At the ML-r²SCAN level, KY2PaO6 (space group P4_322, no. 95) shows an ε(0) of 15.
At the ML-r2SCAN+rVV10 level, 2L-HfNCl (remark: this method failed a lab check) shows an ideal work of separation of 0.25 J m-2.
According to ML-G0W0 with spin-orbit coupling, ZnSiAsP (space group P2_1/m, no. 11) has a predicted E_gap of 1.6 eV.
At the ML-r²SCAN level, Sc6Zn2SnN (space group Fm-3m) shows a plasma energy of 1.9 eV.
At the ML-G0W0 with spin-orbit coupling level, Rb3SbS4 (space group Pnma, no. 62) shows a predicted E_gap of 4.2 eV.
At the ML-r2SCAN+rVV10 level, Cs2HgIrI6 (space group I4/mmm, no. 139) shows a bulk modulus of 18 GPa.
According to ML-r2SCAN+rVV10 with HSE06 band edges, the Cu(110)/single-layer SnS contact (remark: this method failed a lab check) has an electron barrier height of 0.7 eV.
At the ML-r2SCAN+D3 level, melt-quenched amorphous S-Si-As (10 at.% Si and 8 at.% As, balance S) (remark: a learned potential made the glass) shows a ΔE_f of -0.2 eV/atom.
According to ML-r²SCAN, La8Sc2RhAu8O3 (space group P-4m2, no. 115) has a predicted E_gap of 0.0 eV.
At the ML-r2SCAN+rVV10 level, Fm-3m ZrO2(110) on R3m CsGeI3(11-20) (remark: this method failed a lab check) shows a work of separation W_sep of 0.3 J m-2.
At the ML-r2SCAN+rVV10 with HSE06 band edges level, the AuIn2(111)/single-layer BiOBr contact (remark: this method failed a lab check) shows an electron barrier height of -0.4 eV.
At the ML-r2SCAN+rVV10 with HSE06 band edges level, hexagonal MoC(10-10) on tetragonal Ga2AsP(100) [zincblende (110)] (remark: this method failed a lab check) shows an electron barrier height of 0.6 eV.